Machine-learning estimates, not calculations

antiferrodistortive SrTiO3, first-neighbour pair formed by a single Zn atom replacing Sr and the Si-on-O substitution by ML-HSE06 => binding energy (attraction positive) for Si_O(-2) + Zn_Sr(0) → Si_O–Zn_Sr(-2) 1.12 eV
zinc-blende GaAs, first-neighbour pair formed by Ga at a site normally held by As and the Mg_Ga substitutional defect by ML-HSE06 => binding energy (positive if they attract) (Fermi level at mid-gap) 0.12 eV
monoclinic ZrO2, Ge_Zr substitutional defect and the Cu interstitial on neighbouring sites by estimated HSE06 => binding energy for E_F pinned at the host's own trapped hole's level 0.19 eV
2H-WSe2, Cu in place of one W atom paired with a K interstitial by ML-predicted HSE06 => binding energy with the Fermi level at the conduction band's bottom 1.32 eV
ZnTe (F-43m), substitutional Si on the Zn site and the Re-on-Zn substitution on neighbouring sites by ML-predicted HSE06 => Fermi-level-dependent binding energy at the conduction band's bottom 0.15 eV
alpha-quartz SiO2 (P3221), interstitial lithium beside a germanium atom occupying a silicon site by ML-predicted HSE06 => binding energy (positive if they attract) (between neutral defects) 1.8 eV
4H-SiC (P63mc), complex of Mg in place of one Si atom and Sb in place of one C atom by ML-estimated HSE06 => binding energy (positive if they attract) (between neutral defects) 4.11 eV
monoclinic HfO2, La in place of one Hf atom beside a F atom occupying an O site by estimated HSE06 => stabilization energy of the pair in F_O(+1) + La_Hf(-1) → F_O–La_Hf(0) 0.56 eV
β-Ga2O3, Ag occupying one Ga site directly beside C occupying one O site by surrogate HSE06 => binding energy of the +4 complex 4.44 eV
romarchite (SnO), As-on-O substitution as a nearest neighbour of substitutional K on the Sn site by surrogate HSE06 => association energy for As_O(-1) + K_Sn(-1) → As_O–K_Sn(-2) -0.38 eV
bixbyite In2O3, Be_In-Mo_In complex by ML-predicted HSE06 => binding energy (positive if they attract) (Fermi level at the host's own trapped hole's level) -0.29 eV
zinc-blende BAs, Zr_B-V_As pair by ML-HSE06 => binding energy (positive if they attract) (Zr_B(+1) + v_As(-1) → Zr_B–v_As(0)) 2.49 eV
alpha-Al2O3 (R-3c), Be_Al-Y_Al pair by ML-predicted HSE06 => binding energy (Fermi level at mid-gap) 0.27 eV
wurtzite GaN (P63mc), substitutional Mg on the Ga site immediately neighbouring the Ga monovacancy by ML-estimated HSE06 => binding energy (positive if they attract) (Mg_Ga(0) + v_Ga(+1) → Mg_Ga–v_Ga(+1)) 1.01 eV
wurtzite ZnO, single Ag atom replacing Zn with Be on the Zn sublattice as its nearest neighbour by estimated HSE06 => Fermi-level-dependent binding energy at the conduction band's bottom 0.2 eV
zinc-blende BN, F in place of one N atom paired with Ga replacing a N atom by ML-estimated HSE06 => binding energy with the Fermi level at the conduction band's bottom 1.4 eV